{"compound": "a-Si-Ti-O-N (cation ratio Si:Ti = 87:13, N/(N+O) = 0.07)", "method": "ML-r2SCAN", "remark": "a learned potential made the glass", "formation energy [eV/atom]": -2.78}
{"compound": "a-SiO2/a-HfO2 heterostructure with a ternary oxide interlayer of 50 cation% Po and 50 cation% Ra", "method": "ML-r2SCAN", "remark": "a learned potential made the glass; this method failed a lab check; the HfO2 is largely crystalline", "threshold shift [V]": -1.317}
{"compound": "SiO2", "space_group": "P3221, #154", "system": "substitutional N on the O site (N_O), in the growth that favours it most", "method": "ML-r2SCAN with HSE06 band edges", "remark": "further charges may be stable", "formation energy with Fermi level in mid gap [eV]": 2.41}
{"compound": "largely disordered CaZr/a-HfSiO4 stack", "method": "ML-r2SCAN", "remark": "a learned potential made the glass", "unrelaxed work of separation [J/m²]": 3.31}
{"compound": "amorphous iron-tungsten-boron-phosphorus (61 at.% Fe, 8 at.% W, 9 at.% B and 22 at.% P)", "method": "ML-r2SCAN", "remark": "a learned potential made the glass", "density [g/cm³]": 8.07}
{"compound": "V2FeIr", "space_group": "P42/mmc", "method": "ML-r2SCAN, from the Fermi surface", "mean plasma frequency [eV]": 3.21}
{"compound": "amorphous Al14.5La12.6Hf12.2O52.2N8.5", "method": "ML-r2SCAN+rVV10", "remark": "a learned potential made the glass", "Young's modulus [GPa]": 113}
{"compound": "CuAlO2", "space_group": "R-3m, #166", "system": "temperature: 300", "method": "ML-r2SCAN", "mean lattice thermal conductivity with one isotope of each element at 300 K by the Boltzmann equation in r2SCAN [W/(m K)]": 64}
{"compound": "TlAtF2", "space_group": "R-3m", "method": "ML-r2SCAN", "estimated band gap [eV]": 1.05}
{"compound": "InGaSn2F14", "space_group": "P21/m, #11", "method": "ML-r2SCAN+rVV10", "remark": "without LO-TO splitting", "highest zone-center phonon [cm-1]": 706}
{"compound": "Ca(001) on wurtzite-structured ZnO(10−10)", "method": "ML-r2SCAN+rVV10", "remark": "this method failed a lab check", "work of separation [J/m²]": 1.94}
{"compound": "amorphous In-Sn-Nb-Ga-O (cation ratio In:Sn:Nb:Ga = 45:27:22:6)", "method": "ML-r2SCAN", "remark": "a learned potential made the glass", "static dielectric constant": 17.0}
{"compound": "KNbO3/K0.5Na0.5Ta0.5Nb0.5O3 heterojunction (substrate: BiScO3(001))", "method": "an ML model of a dielectric-dependent hybrid+SOC", "remark": "this method failed a lab check", "hole barrier from the first layer into the second [eV]": 0.12}
{"compound": "InAsSb (Sb content 12.5%)/In0.3125Al0.6875As0.75P0.25 heterojunction (substrate: GaSb(001))", "method": "ML-HSE06+SOC", "remark": "this method failed a lab check", "electron barrier from the first layer into the second [eV]": 0.89}
{"compound": "InGaO3", "space_group": "R-3", "system": "Mg on In's site, in the growth that favours it most", "method": "ML-r2SCAN with HSE06 band edges", "remark": "further charges may be stable", "formation energy with Fermi level in mid gap [eV]": 1.29}
{"compound": "Zr2Cu5Zn5", "space_group": "Pmmm", "method": "ML-r2SCAN", "shear modulus [GPa]": 66}
{"compound": "CoRh3Pt", "space_group": "Cmcm, #63", "system": "(100) face", "method": "ML-LDA", "work function [eV]": 5.25}
{"compound": "Li2SbF5", "space_group": "Cm, #8", "method": "ML-HSE06", "estimated band gap [eV]": 6.23}
{"compound": "Al2AmAt8", "space_group": "P2/c, #13", "method": "ML-r2SCAN+rVV10", "formation energy [eV/atom]": -0.73}
{"compound": "Sc3Zr3FeBi2", "space_group": "P-62m, #189", "method": "ML-r2SCAN", "estimated band gap [eV]": 0.00}
{"compound": "Ba4Sr3Cu2P3F11", "space_group": "P4/nmm", "method": "ML-HSE06+D3", "estimated band gap [eV]": 0.13}
{"compound": "Y2CoIr3", "space_group": "R-3m, #166", "system": "(01-15) face", "method": "ML-RPBE", "adsorption energy of N by RPBE [eV]": -1.10}
{"compound": "NaBr(100)/GdVO4(110)", "method": "ML-r2SCAN+rVV10", "remark": "this method failed a lab check", "work of separation [J/m²]": 0.44}
{"compound": "Na3Sr3YP45N3", "space_group": "P3m1, #156", "method": "ML-r2SCAN+rVV10", "static dielectric constant": 10.2}